Values estimated by a neural network for known or invented materials:

Task: estimate the ML-r2SCAN result for MgPt<sub>3</sub>Ga<sub>3</sub> (R-3, rhombohedral).
Answer: phonon-limited resistivity at 300 K 27.0 μΩ cm

Task: estimate the ML-r2SCAN result for ZrAu<sub>2</sub>Zn (Fm-3m, cubic).
Answer: phonon-limited resistivity at 300 K 40.3 μΩ cm

Task: estimate the ML-PBEsol result for TaVB<sub>2</sub> (Cmcm, orthorhombic).
Answer: phonon-limited resistivity at 300 K 12.2 μΩ cm

Q: What does ML-r2SCAN give for BaY<sub>2</sub>InTe<sub>6</sub> (Immm, orthorhombic)?
A: The phonon-limited resistivity at 300 K is 69 μΩ cm.